ML-r2SCAN+rVV10 gives ordered Hg₀.₂₅Mg₀.₇₅S in No. 121 a density of 3.5 g/cm³.
ML-r2SCAN+rVV10 predicts that CuInCrTe3 in R3m has a density of 6.4 g/cm³.
ML-DFT-r2SCAN predicts that Rb₂₄La₇MoSb₁₆O₄₈ in No. 164 has a density of 4.9 g/cm³.
ML-DFT-r2SCAN predicts that MnGa₂Al₆ in No. 189 has a density of 4.2 g/cm³.
ML-DFT-r2SCAN gives CaTeO3 in R3c a density of 4.3 g/cm³.
ML-DFT-r2SCAN predicts that Ag₃VS₄ in No. 215 has a density of 3.9 g/cm³.
ML-DFT-r2SCAN gives Ta₂CoZn₃ in No. 166 a density of 12 g/cm³.
ML-r2SCAN+rVV10 gives PbLa₅Te₄ in No. 87 a density of 6.9 g/cm³.